Neural-network predictions

ML-r²SCAN with HSE06's shift run on amorphous Mg33As17Se50 (remark: a learned potential made the glass; this method failed a lab check) finished: predicted E_Tauc = 2.33 eV
ML-r²SCAN+U run on ZnV₂Sb₂O₈(OH)₂ (space group P2₁/c) finished: rigidity modulus = 29.1 GPa
ML-DFT (r2SCAN) run on LiIn(SeO₄)₂ (space group P-4) finished: predicted energy gap = 3.45 eV
ML-hybrid DFT (HSE06) run on Bi2I4O13 (space group P212121), S on I's site (remark: further charges may be stable) finished: ε(-/0) − E_v = 3.00 eV
ML-DFT (r2SCAN) run on TiSc₂N₃ (titanium scandium nitride) (space group R-3m), (10-10) face finished: work function Φ = 2.92 eV
ML-HSE06 with spin–orbit coupling run on GaAs/GaP, strained to In₀.₁₂₅Ga₀.₈₇₅As (001) (remark: this method failed a lab check) finished: band offset CBM(GaP) − CBM(GaAs) = 0.03 eV
ML-DFT (r2SCAN) run on SiO₂/HfO₂ (amorphous, oxide dipole layer with Tb/Ag = 75/25) (remark: a learned potential made the glass; this method failed a lab check; the HfO2 is largely crystalline) finished: V_th shift = -0.702 V
ML-DFT (r2SCAN) run on BSO₄F (space group R3) finished: clamped-ion dielectric permittivity ε(∞) = 2.21
ML-DFT (r2SCAN) run on Rb₂B₃C₂₂ (space group Cmmm) finished: rigidity modulus = 67 GPa
ML-r²SCAN+rVV10 with HSE06 band edges run on B2 TbMg(100)/monoclinic HfS₃(001) contact (remark: this method failed a lab check; 4f levels left out) finished: n-type Schottky barrier = -0.05 eV
ML-r²SCAN+U run on VGaFe₄CuWO₁₂ (space group P-1) finished: rigidity modulus = 57 GPa
ML-r²SCAN+rVV10 run on Pb(001) on Si2N2O(010) (sinoite structure) (remark: this method failed a lab check) finished: interfacial work of separation = 0.84 J m⁻²
ML-r²SCAN+rVV10 run on amorphous WSiBOx (W:Si:B = 62:21:17) (remark: a learned potential made the glass) finished: ΔE_f = -2.36 eV/atom
ML-HSE06 with spin–orbit coupling run on Ga₀.₅In₀.₅P/Al₀.₉₃₇₅Ga₀.₀₆₂₅As₀.₆₈₇₅P₀.₃₁₂₅, strained to GaAs (001) (remark: this method failed a lab check) finished: band offset VBM(In₀.₅Ga₀.₅P) − VBM(Al₀.₉₃₇₅Ga₀.₀₆₂₅As₀.₆₈₇₅P₀.₃₁₂₅) = 0.15 eV
ML-DFT (r2SCAN) run on (10-10)-oriented YZr₇Ti₁₆IrN₇ surface (space group P6₃/mmc) finished: E_surf = 1.90 J m⁻²
ML-hybrid DFT (HSE06) run on Y4ErBr5 (space group C2/m) (remark: 4f levels left out) finished: predicted energy gap = 0.00 eV
ML-DFT (r2SCAN) run on amorphous Si60Er40 oxynitride with 38% N (remark: a learned potential made the glass) finished: formation energy E_f = -2.34 eV/atom
ML-r²SCAN+rVV10 run on Re(0001) on B-ended MoB2(0001) (rhombohedral MoB2 structure) (remark: this method failed a lab check) finished: interfacial work of separation = 4.83 J m⁻²
ML-DFT (r2SCAN) run on ZrVSi in contact with Si(111) finished: areal energy density of the interface = 0.74 J m⁻²
ML-r²SCAN+rVV10 run on SrLa5W2O12Cl5 (space group P-1) finished: electron band mass = 7.6 m_e
ML-hybrid DFT (HSE06) run on Ba3(BO3)P (space group P63/mmc), Te on P's site (remark: further charges may be stable) finished: ε(-/0) − E_v = 2.37 eV
ML-DFT (r2SCAN) run on Al₂Ni₂Ru₆₈AuO₇ (space group Cm) finished: heat of formation = -0.18 eV/atom
ML-DFT (r2SCAN) run on TiAl in contact with GaAs(110) finished: areal energy density of the interface = 0.41 J m⁻²
ML-DFT (r2SCAN) run on Mg₂CdO₃ (magnesium cadmium oxide) (space group Immm) finished: electron band mass = 0.31 m_e